Values estimated by a neural network for materials that may not exist (not calculations):

ML-GGA-PBEsol gives monoclinic AlFe8SnSb2 [P2_1/c, No. 14] a shear modulus μ of 53 GPa.
ML-r²SCAN predicts that Sr2BiRuO6 [R-3] has a shear modulus μ of 45 GPa.